# Machine-learning estimates for real and hypothetical materials

ML-r2SCAN with HSE06 band edges predicts that Ca5Ag3/AlGaN2(10-10) (remark: this method failed a lab check) has an electron barrier of 1.95 eV.
ML-r2SCAN with HSE06 band edges predicts that Rh2Sn/AlGaN2(000-1) (remark: this method failed a lab check) has an electron barrier of 2.75 eV.
ML-r2SCAN with HSE06 band edges gives TiSe on Ge(111) (remark: this method failed a lab check) an electron barrier of 0.59 eV.
ML-r2SCAN with HSE06 band edges predicts that NiB/Si(110), with S segregated at the interface (remark: this method failed a lab check) has an electron barrier of 0.33 eV.
ML-r2SCAN with HSE06 band edges predicts that Ta2C/AlAs(001) (remark: this method failed a lab check) has an electron barrier of 0.69 eV.
ML-r2SCAN with HSE06 band edges gives SrVO3/3C-SiC(001) (remark: this method failed a lab check) an electron barrier of 0.37 eV.
ML-r2SCAN with HSE06 band edges gives V3Si on GaN(000-1) (remark: this method failed a lab check) an electron barrier of 0.78 eV.
ML-r2SCAN with HSE06 band edges gives ScCu2Ga/c-BN(001) (remark: this method failed a lab check) an electron barrier of 3.11 eV.
ML-r2SCAN with HSE06 band edges predicts that Sc2Pt on H-terminated diamond(110) (remark: this method failed a lab check) has an electron barrier of 4.61 eV.
ML-r2SCAN with HSE06 band edges predicts that YIr2 on 3C-SiC(001) (remark: this method failed a lab check) has an electron barrier of 0.65 eV.
ML-r2SCAN with HSE06 band edges predicts that PdSb/ZnO(0001) (remark: this method failed a lab check) has an electron barrier of -0.25 eV.
ML-r2SCAN with HSE06 band edges predicts that Hf2Ga3/N-terminated diamond(001) (remark: this method failed a lab check) has an electron barrier of 3.40 eV.
ML-r2SCAN with HSE06 band edges gives V3Rh/6H-SiC(0001) (remark: this method failed a lab check) an electron barrier of 0.85 eV.
ML-r2SCAN with HSE06 band edges gives MoB/O-terminated diamond(001) (remark: this method failed a lab check) an electron barrier of 3.38 eV.
ML-r2SCAN with HSE06 band edges gives MoRh3/diamond(110) (remark: this method failed a lab check) an electron barrier of 4.29 eV.
ML-r2SCAN with HSE06 band edges predicts that YC2/ZnS(110) (remark: this method failed a lab check) has an electron barrier of 1.06 eV.